Calculated results with some random noise added

diamond cubic Si, tellurium-gold pair (Te_Si–Au_Si)
functional: approximate HSE
binding energy of the complex (positive means attraction) for (Au_Si–Te_Si)^0 from Au_Si^-1 + Te_Si^+1: 1.94 eV

α-quartz GeO2, nitrogen-aluminum pair (N_O–Al_Ge)
functional: approximate HSE
binding energy of the complex (positive means attraction) for (Al_Ge–N_O)^-2 from Al_Ge^-1 + N_O^-1: -1.43 eV